Surrogate-model predictions

According to estimated HSE06, a Hf atom at an interstitial site beside an In atom occupying a Hf site in zircon-type HfSiO4 has a binding energy with pair and constituents neutral of 6.29 eV. At the surrogate HSE06 level, a complex of interstitial N and the Be interstitial at nearest-neighbour separation in wurtzite GaN shows a binding energy with pair and constituents neutral of 3.25 eV. At the ML-HSE06 level, Fe on B's site next to Ta on B's site in bulk hexagonal BN shows a binding energy associated with Fe_B(-1) + Ta_B(-1) → Fe_B–Ta_B(-2) of 0.83 eV. At the ML-estimated HSE06 level, S in interstitial configuration carrying total charge 0 in LaAlO3 (rhombohedral) shows a migration enthalpy of 1.23 eV.